Compound	Symmetry	Case	Theory	Remark	Result
magnesium metaborate	P21	N_{O}, in the growth that favours it most	ML-r²SCAN with HSE06 band edges	further charges may be stable	formation energy for E_F in the middle of the band gap 1.09 eV
KV4AuO5F2	C2	-	ML-HSE06 hybrid DFT	-	predicted E_g 1.01 eV
Co4Cr8Cu3PtSe22	R3m	-	ML-r2SCAN meta-GGA	-	bulk modulus 78 GPa
As2GaNaRb2	Ibam	-	ML-r²SCAN+rVV10	-	effective hole mass 1.28 m_0
amorphous Si65La27Ti8 oxynitride with 33% N	-	-	ML-r2SCAN meta-GGA	a learned potential made the glass	predicted gap with tail states 2.46 eV
Hf(0001) on BaWO4(101) (scheelite structure)	-	-	ML-r²SCAN+rVV10 with HSE06 band edges	-	electron barrier height 1.20 eV
amorphous Ti57Zr37Nb6 oxide	-	-	ML-r2SCAN meta-GGA	a learned potential made the glass	static dielectric constant 27.6
Ag2BaSnS4 (010)/molybdenum diselenide (0001) heterojunction, fit 2	-	-	ML-r²SCAN+rVV10 with HSE06 band edges	-	VBO (Ag2BaSnS4 − MoSe2) -0.02 eV
amorphous SiO2–HfO2 dielectric stack incorporating a layer of Ge–Ga–O with cation fractions of 75% Ge and 25% Ga	-	-	ML-r2SCAN meta-GGA	a learned potential made the glass; this method failed a lab check; the HfO2 is largely crystalline	threshold voltage shift ΔV_th -0.006 V
W	Pm-3n	dilute Co solute	ML-r2SCAN meta-GGA	-	solution energy E_sol (elemental solute reference) 0.76 eV
Rb2SbCa6SiTe6	Fm-3m	-	ML-r²SCAN+rVV10	-	predicted E_g 0.00 eV
GeTe4Y2	P422	(112)-oriented surface, from the bulk band edges	ML-r2SCAN meta-GGA	-	VBM depth below vacuum 5.11 eV
tungsten(IV) telluride	P63/mmc	Te_{W}	ML-r²SCAN+rVV10 with HSE06 band edges	further charges may be stable	(0/−) defect level above the top of the valence band 0.81 eV
Al3Li5Po10Sc2	P21	-	ML-r²SCAN+rVV10	-	bulk modulus 26.9 GPa
molybdenum diselenide (0001) covered by zirconium tritelluride (001)	-	-	ML-r²SCAN+rVV10	this method failed a lab check	W_sep 0.32 J/m2
GdNbO3	P21	F on O's site, in the growth that favours it most	ML-r²SCAN with HSE06 band edges	further charges may be stable	formation energy for E_F in the middle of the band gap 1.41 eV
InHTe	C2/m	-	ML-r²SCAN+rVV10	-	electron band mass 0.30 m_0
C2H4CdIN5	P21/c	(11-2)-oriented surface, from the bulk band edges	ML-r²SCAN+rVV10	-	VBM depth below vacuum 6.43 eV
Al15Gd16O47Sc	P1	-	ML-r2SCAN meta-GGA	-	effective hole mass 9.1 m_0
AgCuGaZr	F-43m	-	ML-r2SCAN meta-GGA	-	bare plasma frequency ω_pl 5.17 eV
GaPV2	P63/mmc	-	ML-r2SCAN meta-GGA	-	electron-phonon resistivity at 300 K 48 μΩ-cm
AlNiPd2	P4/mmm	(111)-oriented surface	ML-RPBE	-	ΔE_C (RPBE) 2.67 eV
Br2F12Ge5Se2Tb2	P1	-	ML-r2SCAN meta-GGA	without LO-TO splitting	ω_max(Γ) 584 cm-1
Al4CuSc	I4/mmm	-	ML-r2SCAN meta-GGA	-	bulk modulus 100 GPa
AgHg$_{2}$InS$_{4}$	No. 2	substitutional Er on the Ag site, growth conditions giving the lowest defect formation energy	ML-r²SCAN with HSE06 band edges	further charges may be stable	formation energy for E_F in the middle of the band gap 0.64 eV
Sc3HfCN4	Cmmm	-	ML-r2SCAN meta-GGA	-	bulk modulus 199 GPa
AlCdInO4	Cmcm	(111)-oriented surface, from the bulk band edges	ML-HSE06 hybrid DFT	-	VBM depth below vacuum 6.97 eV
HgCdS2	P1	-	ML-r2SCAN meta-GGA	-	bulk modulus 43.4 GPa
Al2SrZn3	Cmmm	-	ML-r2SCAN meta-GGA	-	bulk modulus 64 GPa
NbRh5Pt6	Pmmm	-	ML-r2SCAN meta-GGA	-	elastic shear modulus 115 GPa
glassy 77SiO2-16ZrO2-3.7Al2O3-3.2B2O3 (mol%)	-	-	ML-r2SCAN meta-GGA	a learned potential made the glass	static dielectric constant 5.19
non-crystalline Ga13Ge11Zr76	-	-	ML-r²SCAN with HSE06's shift	a learned potential made the glass; this method failed a lab check	predicted E_Tauc 2.65 eV